Machine-learning estimates for materials that may not exist (not simulated directly).

Q: What does ML-r²SCAN+rVV10 give for a-Si₁₂.₈Ta₁₂.₅Zr₅.₉O₆₈.₈ (remark: a learned potential made the glass)?
A: The Young's modulus E is 78 GPa.

Q: What does ML-r²SCAN+rVV10 give for a-Si₃₇.₈Al₄.₂O₉.₉N₄₈.₁ (remark: a learned potential made the glass)?
A: The Young's modulus E is 231 GPa.

Task: estimate the ML-r²SCAN+rVV10 with HSE06 band edges result for Fm-3m Li2S(111) on R-3c AlF3(10-14).
Answer: valence band offset ΔEv (positive if lower in AlF₃) 6.46 eV

Task: estimate the ML-r²SCAN+rVV10 result for a CuAl(001) (C2/m)/FeCo(110) (Pm-3m) junction (remark: this method failed a lab check).
Answer: interfacial work of separation 3.54 J/m²

Q: What does ML-r²SCAN and r²SCAN+rVV10 give for Ga2 S3 (Pm)?
A: The εs is 8.6.

Task: estimate the ML-r²SCAN+rVV10 with HSE06 band edges result for a Zn(10-10) contact to MoSi₂N₄ monolayer (remark: this method failed a lab check).
Answer: Ec − EF at the interface 0.55 eV

Task: estimate the ML-DFT (r2SCAN) result for Ag1 Lu1 O8 Se2 (C2/m) (remark: without LO-TO splitting).
Answer: highest optical phonon frequency at Γ 956 1/cm

Q: What does ML-r²SCAN+rVV10 give for Ba2 Cd1 O6 Te1 (P2₁)?
A: The estimated bandgap is 2.14 eV.